Surrogate-model predictions

orthorhombic Mo₂C(010)/hexagonal SrPd₅(0001) interface by ML-estimated r²SCAN+rVV10 => work of separation 4.17 J/m^2
tetragonal Zr₃Te(100)/full-Heusler Co₂FeSi(100) interface by ML-estimated r²SCAN+rVV10 => work of separation 3.66 J/m^2
orthorhombic PtGe₂(010)/cubic SrPd₂(110) interface by ML-estimated r²SCAN+rVV10 => work of separation 2.33 J/m^2
hexagonal Mg(0001)/rhombohedral Sb₂Te₂Se(0001) interface by ML-estimated r²SCAN+rVV10 (remark: this method failed a lab check: work of separation) => work of separation 0.46 J/m^2
Li(110)/Sn-terminated CaSnO₃(010) stack by ML-estimated r²SCAN+rVV10 (remark: this method failed a lab check: a work of adhesion's change between two substrates) => work of separation 3.14 J/m^2
L12 NbRh₃(100)/rhombohedral CaCN₂(01-12) interface by ML-estimated r²SCAN+rVV10 (remark: this method failed a lab check: work of separation) => work of separation 1.26 J/m^2
tetragonal AlGaAs₂(100) [zincblende (110)]/zircon-type CaCrO₄(101) interface by ML-estimated r²SCAN+rVV10 => work of separation 1 J/m^2
Pm-3m Ti3AlN(100) on Cmcm CrB(111) by ML-estimated r²SCAN+rVV10 => work of separation 3.91 J/m^2
tetragonal Nb₅Te₄(110)/Co2Si-type Ni₂Ge(100) interface by ML-estimated r²SCAN+rVV10 => work of separation 1.69 J/m^2
tetragonal MoO₂(100)/rhombohedral KPrS₂(0001) interface by ML-estimated r²SCAN+rVV10 (remark: this method failed a lab check: work of separation) => work of separation 0.44 J/m^2
bct In(110)/MoSi2-type OsAl₂(001) interface by ML-estimated r²SCAN+rVV10 (remark: this method failed a lab check: work of separation) => work of separation 1.59 J/m^2
monoclinic Nb₆C₅(110)/rhombohedral Pt₂Te₃(0001) interface by ML-estimated r²SCAN+rVV10 => work of separation 1.62 J/m^2
orthorhombic YF₃(010)/NaCl-type LiI(100) interface by ML-estimated r²SCAN+rVV10 => work of separation 0.38 J/m^2
Pd(001)/W₂C(101) stack by ML-estimated r²SCAN+rVV10 (remark: this method has passed no lab check, and failed one on pairs that react) => work of separation 4.35 J/m^2
cubic Pd₁₆S₇(110)/monoclinic Ga₄GeO₈(20-1) interface by ML-estimated r²SCAN+rVV10 (remark: this method failed a lab check: work of separation) => work of separation 0.82 J/m^2
cubic ZrRu(100)/hexagonal Hf₂S(10-12) interface by ML-estimated r²SCAN+rVV10 => work of separation 4.93 J/m^2
cubic V₃Sb(111)/monoclinic MnPS₃(001) interface by ML-estimated r²SCAN+rVV10 (remark: this method failed a lab check: work of separation) => work of separation 2.48 J/m^2
D0a Cu₃Al(001)/orthorhombic Ru₅Si₃(010) interface by ML-estimated r²SCAN+rVV10 => work of separation 4.21 J/m^2
Pm-3m YPt3(111) on Pm-3m ScAl3(111) by ML-estimated r²SCAN+rVV10 => work of separation 3.92 J/m^2
Co(0001) on SrMoO4(112) (scheelite structure) by ML-estimated r²SCAN+rVV10 (remark: this method failed a lab check: a work of adhesion's change between two substrates) => work of separation 0.8 J/m^2
trigonal HfS₂(0001)/cubic GaP(110) interface by ML-estimated r²SCAN+rVV10 => work of separation 0.23 J/m^2
rhombohedral CuInO₂(01-12)/monoclinic V₂O₅(001) interface by ML-estimated r²SCAN+rVV10 => work of separation 0.53 J/m^2
tetragonal BAsO₄(100)/anti-Ruddlesden-Popper Na₄OI₂(001) interface by ML-estimated r²SCAN+rVV10 => work of separation 0.33 J/m^2
trigonal BaMg₂Bi₂(10-11)/orthorhombic AlGaN₂(110) [wurtzite (10-10)] interface by ML-estimated r²SCAN+rVV10 => work of separation 1.22 J/m^2